Y$_8$Bi$_3$AsTe$_4$ (0001) surface in R$\bar{3}$ by ML-r2SCAN+rVV10 → surface energy σ 1.02 J/m2
Ba$_{11}$Sr$_4$PdO$_{16}$ in I4/mmm by ML-HSE06 → predicted band gap 2.44 eV
Cu$_2$GaIn$_3$ in Cm by ML-r2SCAN → shear elastic modulus 26.3 GPa
ClZnAs in P4/nmm by ML-r2SCAN → m$_e$* 0.28 m0
BiScTe$_2$S in R3m by ML-r2SCAN and r2SCAN+rVV10 → static dielectric constant 35.2
monolayer phosphorene on PdBi2 by ML-r2SCAN+rVV10 with HSE06 band edges (remark: this method failed a lab check) → barrier height Φ$_{Bn}$ 0.33 eV
a-Nb$_{0.59}$Al$_{0.27}$Hf$_{0.14}$O$_{2.16}$ by ML-r2SCAN (remark: a learned potential made the glass) → static dielectric constant ε$_0$ 17.2
RuAl (110)/orthorhombic perovskite-structured CaSnO$_3$ (001) interface by ML-r2SCAN+rVV10 with HSE06 band edges → barrier height Φ$_{Bn}$ 0.55 eV
SrCd(SeO$_3$)$_2$ in Pnma by ML-r2SCAN → m$_e$* 1.65 m0
MnTe in Pnma by ML-HSE06 → optical permittivity ε$_{opt}$ 7.77
MgGa2SiO6 in P3 by ML-r2SCAN → static dielectric constant 10.7
RhTe$_2$ on top of Si (110) by ML-r2SCAN with HSE06 band edges (remark: this method failed a lab check) → barrier height Φ$_{Bn}$ 0.57 eV
amorphous silicon aluminum oxynitride (Al/(Si+Al) = 0.31, N/(N+O) = 0.2) by ML-r2SCAN (remark: a learned potential made the glass) → ΔE$_{form}$ -2.52 eV atom⁻¹
VNi3 on c-BN(110) by ML-r2SCAN with HSE06 band edges (remark: this method failed a lab check) → barrier height Φ$_{Bn}$ 3.06 eV
FeSbO$_4$ in P2/c, interstitial hydrogen atom by an ML model of the study of a defect (r2SCAN, against HSE06's band edges) (remark: further charges may be stable) → ΔE$_f$ of the defect at midgap under optimal growth conditions for its formation -0.04 eV
tetragonal CuAu (001) on top of SiC (110) [F$\bar{4}$3m] by ML-r2SCAN+rVV10 with HSE06 band edges (remark: this method failed a lab check) → barrier height Φ$_{Bn}$ 0.73 eV
Ba4Tc3O10 in I4/mmm, interstitial H by ML-HSE06 (remark: further charges may be stable) → donor level (0/+) above E$_v$ 2.08 eV
monolayer α-In2Se3 (octahedral In down) on TaN(110) by ML-r2SCAN+rVV10 → rigid work of separation 4.54 J/m2
AlSb$_{0.5625}$As$_{0.4375}$/In$_{0.8125}$Ga$_{0.1875}$As$_{0.375}$P$_{0.625}$ interface on a (110) GaSb substrate by ML-HSE06 with spin–orbit coupling (remark: this method failed a lab check) → band offset CBM(second layer) − CBM(first layer) -1.10 eV
amorphous Zr$_{0.4}$Hf$_{0.6}$O$_2$/InGaP$_2$ insulator-semiconductor interface by ML-r2SCAN with hybrid band edges, after melting in r2SCAN (remark: this method failed a lab check) → CBO (insulator relative to the semiconductor) 1.76 eV
Sr2CaSnN in Cm, monoclinic by ML-r2SCAN+rVV10 → predicted band gap 0.00 eV
monolayer Bi2Se3 on Al(100) by ML-r2SCAN+rVV10 → rigid work of separation 0.55 J/m2
Ti with P in solid solution (650 K) by ML-r2SCAN → GB segregation free energy -0.67 eV
amorphous Ti$_{0.6}$Al$_{0.4}$O$_{1.8}$/Ga$_2$AsP insulator-semiconductor interface by ML-r2SCAN with hybrid band edges (remark: a learned potential made the glass; this method failed a lab check) → CBO (insulator relative to the semiconductor) 0.56 eV